Estimated by a model fitted to DFT

Formula; Space group; Case; Functional; Remark; Result
alpha-Al2O3; R-3c; Be on Al's site next to interstitial Cl; estimated HSE06; -; pair binding energy (energy cost of separating the pair) for Be(Al)^• + Cl(i)^• → (Be(Al)-Cl(i))^•• 1.46 eV
rutile SnO2; -; F–Na defect pair (F(i)–Na(i)); surrogate HSE06; -; pair binding energy (energy cost of separating the pair) for F(i)′ + Na(i)^• → (F(i)-Na(i))^× 0.77 eV
monoclinic HfO2; #14; K–O defect pair (K(i)–O(i)); estimated HSE06; shallow levels aren't counted; (+/2+) thermodynamic transition level above the valence band edge 0.61 eV
GaN; -; migration of the Pd interstitial, q = +1; ML-predicted r²SCAN; -; migration barrier 0.63 eV
ZnO; -; Ga–Zn defect pair (Ga(Zn)–Zn(i)); ML-estimated HSE06; -; pair binding energy (energy cost of separating the pair) for EF at midgap -1.06 eV
hexagonal La2O3; -; Mg–H defect pair (Mg(La)–H(i)); surrogate HSE06; shallow levels aren't counted; (0/+) thermodynamic transition level above the valence band edge 0.67 eV
monoclinic Ga2O3; -; Li–Se defect pair (Li(Ga)–Se(O)); ML-predicted HSE06; -; pair binding energy (energy cost of separating the pair) for Li(Ga)′′ + Se(O)^× → (Li(Ga)-Se(O))′′ 0.39 eV
4H-SiC; -; N–Se defect pair (N(Si)–Se(C)); ML-HSE06; shallow levels aren't counted; (-/0) thermodynamic transition level above the valence band edge 2.89 eV
AlN; -; Mo–vacancy defect pair (Mo(Al)–Vac(Al)); ML-HSE06; -; pair binding energy (energy cost of separating the pair) for Mo(Al)^•• + Vac(Al)^× → (Mo(Al)-Vac(Al))^•• 1.53 eV
Si; -; Bi–O defect pair (Bi(Si)–O(Si)); estimated HSE06; -; pair binding energy (energy cost of separating the pair) for Bi(Si)^• + O(Si)^× → (Bi(Si)-O(Si))^• 1.49 eV
rutile TiO2; P42/mnm; N on O's site next to Zr on Ti's site; estimated HSE06; -; pair binding energy (energy cost of separating the pair) for N(O)^••••••• + Zr(Ti)^× → (N(O)-Zr(Ti))^••••••• -0.13 eV
bixbyite In2O3; Ia-3; vacancy of O next to interstitial Ni; ML-estimated HSE06; -; pair binding energy (energy cost of separating the pair) for Vac(O)^• + Ni(i)^× + e⁻ → (Vac(O)-Ni(i))^× 0.74 eV
monoclinic ZrO2; #14; vacancy–Li defect pair (Vac(Zr)–Li(i)); surrogate HSE06; shallow levels aren't counted; (3-/-) thermodynamic transition level above the valence band edge 1.74 eV
rutile GeO2; #136; Mg–Co defect pair (Mg(Ge)–Co(i)); surrogate HSE06; -; pair binding energy (energy cost of separating the pair) for EF at midgap 2.3 eV